ML-r2SCAN gives CuCr$_2$AsS$_2$ (No. 119) an absorption cross section per unit volume of a small sphere in water from 400 to 700 nm of 14 μm²/μm³.
ML-r2SCAN gives La5ZnPt8Rh2 (Pm) an E$_{coh}$ of 5.9 eV atom⁻¹.
ML-r2SCAN predicts that orthorhombic Ti₃GaAlSi₂ (titanium gallium aluminum silicide) (Imm2) has a R at λ = 650 nm of 50 %.
ML-r2SCAN gives Zn4C5 (I4/m) an elastic tensor component C$_{12}$ of 66 GPa.
ML-r2SCAN gives MnPdP (No. 8) a visible transmittance T$_{vis}$ at a film thickness of 10 nm of 28 %.
ML-r2SCAN+rVV10 gives TiC(100) on top of V(110) a minimum atom–atom distance between film and substrate of 2.1 Å.
ML-r2SCAN predicts that CuMn$_2$Te$_4$ (No. 12) has an estimated E$_g$ (with SOC) of 0.0 eV.
ML-r2SCAN predicts that Sr$_2$Pt$_4$Zn$_3$Pd (No. 115) has an elastic tensor component C$_{44}$ of 36 GPa.